{"compound": "PbSn₁₅S₃₂", "space_group": "R3̄m, #166", "system": "neutral missing sulfur atom (V(S)), S-rich chemical potentials", "method": "ML-r2SCAN+rVV10", "defect formation energy [eV]": 1.3}
{"compound": "Ga4Si", "space_group": "C2/m", "system": "neutral Si vacancy, Si-rich", "method": "ML-r²SCAN", "defect formation energy [eV]": 0.2}
{"compound": "CrFe₃", "space_group": "P6₃/mmc, #194", "system": "neutral missing iron atom (V(Fe)), Fe-rich chemical potentials", "method": "ML-r²SCAN", "defect formation energy [eV]": 1.8}
{"compound": "BaRuS", "space_group": "Cmcm, #63", "system": "neutral missing sulfur atom (V(S)), S-rich chemical potentials", "method": "ML-r²SCAN", "defect formation energy [eV]": 4.3}
{"compound": "SrNi₇O₁₂", "space_group": "Im3̄, #204", "system": "neutral missing oxygen atom (V(O)), O-rich chemical potentials", "method": "ML-r²SCAN", "defect formation energy [eV]": 1.7}
{"compound": "Pd₂Ge", "space_group": "Pnma, #62", "system": "neutral missing palladium atom (V(Pd)), Pd-rich chemical potentials", "method": "ML-r²SCAN", "defect formation energy [eV]": 1.1}
{"compound": "BaRaHf₄Zr₄N₁₂", "space_group": "P2₁/c, #14", "system": "neutral missing nitrogen atom (V(N)), N-rich chemical potentials", "method": "ML-r²SCAN", "defect formation energy [eV]": 2.9}
{"compound": "Y₂TiTe₂S₃", "space_group": "Pnma, #62", "system": "neutral missing yttrium atom (V(Y)), Y-rich chemical potentials", "method": "ML-r²SCAN", "defect formation energy [eV]": 6.5}